Values estimated by a neural network for known or invented materials

[ML-HSE06 with spin-orbit coupling] monoclinic Zn2Si2SbP3 [C2, #5]: predicted band gap = 1.48 eV
[an ML model of an optimally tuned hybrid with spin-orbit coupling] monoclinic K2Zn3Se4 [C2/c, #15]: predicted band gap = 3.43 eV
[ML-HSE06] monoclinic Ba7Cd2Re3ClO19 [C2/m, #12]: predicted band gap = 3.41 eV
[ML-HSE06] rhombohedral GdRh3O6 [R-3, #148]: predicted band gap = 2.77 eV
[ML-HSE06] SrZrTeF7 [Pnna]: predicted band gap = 1.79 eV
[ML-HSE06] Rb2NaNbSe4 [P2/m]: predicted band gap = 0.96 eV
[ML-HSE06] rhombohedral Ba3(AsO4)2 (barium arsenate) [R-3m, #166]: predicted band gap = 6.31 eV
[ML-GW (G₀W₀@r2SCAN)] monoclinic Bi2(WO3)2(WO4) [C2/c, #15]: predicted band gap = 0.49 eV
[ML-HSE06] tetragonal Ho2W2O7 [I41/a, #88] (remark: 4f levels left out): predicted band gap = 0.92 eV
[ML-HSE06] monoclinic C5H3ClN2O2 [P21/c, #14]: predicted band gap = 3.42 eV
[ML-HSE06] triclinic BeZnGa4Sn2N8 [P1, #1]: predicted band gap = 2.45 eV
[ML-HSE06] orthorhombic Ge3O2I2 [Pnma, #62]: predicted band gap = 2.39 eV
[ML-HSE06] tetragonal Na3CuF7 [P4/mbm, #127]: predicted band gap = 0.84 eV
[ML-HSE06] monoclinic MoSeSO6 [P21, #4]: predicted band gap = 2.59 eV
[ML-HSE06] monoclinic Ag4FeF7 [P21, #4]: predicted band gap = 2.50 eV
[ML-HSE06] triclinic Zn3CrFeF11 [P-1, #2]: predicted band gap = 3.20 eV